According to ML-r²SCAN+rVV10 with HSE06 band edges, ML WSi$_2$N$_4$/Hf (0001) (remark: this method failed a lab check) has an electron barrier of 0.80 eV.

At the ML-r²SCAN+rVV10 with HSE06 band edges level, monolayer SnSe on PdTe2 (remark: this method failed a lab check) shows an electron barrier of 1.09 eV.

At the ML-r²SCAN+rVV10 with HSE06 band edges level, ML SnS/1T-TaS$_2$ (remark: this method failed a lab check) shows an electron barrier of 1.80 eV.

At the ML-r²SCAN+rVV10 with HSE06 band edges level, monolayer PtTe2 on NiTe2 (remark: this method failed a lab check) shows an electron barrier of 0.63 eV.

According to ML-r²SCAN+rVV10 with HSE06 band edges, monolayer HfSe2 on NbSe2 (remark: this method failed a lab check) has an electron barrier of 0.88 eV.

According to ML-r²SCAN+rVV10 with HSE06 band edges, ML HfS$_2$/PdBi$_2$ (remark: this method failed a lab check) has an electron barrier of 0.24 eV.

According to ML-r²SCAN+rVV10 with HSE06 band edges, monolayer HfS2 on Zn(10-10) (remark: this method failed a lab check) has an electron barrier of 0.29 eV.

At the ML-r²SCAN+rVV10 with HSE06 band edges level, ML SnS$_2$/Ru (10$\bar{1}$1) (remark: this method failed a lab check) shows an electron barrier of 0.84 eV.

At the ML-r²SCAN+rVV10 with HSE06 band edges level, ML PbI$_2$/Os (0001) (remark: this method failed a lab check) shows an electron barrier of 0.24 eV.

At the ML-r²SCAN+rVV10 with HSE06 band edges level, ML GaS/Y (10$\bar{1}$0) (remark: this method failed a lab check) shows an electron barrier of 1.68 eV.

According to ML-r²SCAN+rVV10 with HSE06 band edges, ML HfSe$_2$/Ru (0001) (remark: this method failed a lab check) has an electron barrier of 0.26 eV.

At the ML-r²SCAN+rVV10 with HSE06 band edges level, ML MoSSe (S side down)/Al (100) (remark: this method failed a lab check) shows an electron barrier of 0.39 eV.

According to ML-r²SCAN+rVV10 with HSE06 band edges, ML BiOCl/Cd (10$\bar{1}$0) (remark: this method failed a lab check) has an electron barrier of -0.29 eV.

According to ML-r²SCAN+rVV10 with HSE06 band edges, ML WSSe (S side down)/Ta (110) (remark: this method failed a lab check) has an electron barrier of 0.69 eV.

According to ML-r²SCAN+rVV10 with HSE06 band edges, monolayer InSe on W(110) (remark: this method failed a lab check) has an electron barrier of 1.05 eV.

At the ML-r²SCAN+rVV10 with HSE06 band edges level, ML BiOI/Cr (110) (remark: this method failed a lab check) shows an electron barrier of -0.63 eV.